Machine-learning estimates, not calculations

- Sc2O3 (Ia-3), vanadium migration by the interstitial mechanism, bixbyite, charge +5: ML-estimated HSE06 migration barrier 2.05 eV
- Ga2O3 (C2/m), Ta migration by the vacancy mechanism, β-phase, on Ga's site, paired with a vacancy of Ga, charge -2: estimated r2SCAN migration barrier 2.42 eV
- diamond cubic Si (Fd-3m, No. 227), S–Fe complex (S_Si–Fe_i): estimated HSE06 (remark: shallow levels aren't counted) (+/2+) defect level above the top of the valence band 0.32 eV
- zinc-blende GaAs, Ti–W complex (Ti_Ga–W_Ga): ML-estimated HSE06 (remark: shallow levels aren't counted) (−/0) defect level above the top of the valence band 1.34 eV
- quartz (SiO2) (P3_221, No. 154), Ag–P complex (Ag_Si–P_O): ML-HSE06 binding energy for (Ag_Si-P_O)[3−] from Ag_Si[2−] + P_O[−] (> 0 is attractive) 1.5 eV
- In2O3 (Ia-3), P migration by the vacancy mechanism, bixbyite, on In's site, paired with a vacancy of In, charge -1: ML-predicted r2SCAN migration barrier 2.66 eV
- 4H-SiC, As–Si complex (As_C–Si_C): surrogate HSE06 (remark: shallow levels aren't counted) (+/2+) defect level above the top of the valence band 0.18 eV
- monoclinic HfO2, Ba interstitial migration, doubly positive: ML-predicted r2SCAN migration barrier 2.2 eV
- orthorhombic YF3, S interstitial migration, doubly positive: estimated HSE06 migration barrier 1.25 eV
- monoclinic ZrO2 (P21/c), vacancy of Zr next to interstitial Co: ML-predicted HSE06 (remark: shallow levels aren't counted) (−/+) defect level above the top of the valence band 1.59 eV
- zinc-blende ZnS (F-43m, No. 216), O–Sc complex (O_S–Sc_Zn): estimated HSE06 binding energy for neutral defects (> 0 is attractive) 0.53 eV
- orthorhombic Si2N2O, Ta interstitial migration, singly positive: ML-predicted r2SCAN migration barrier 0.93 eV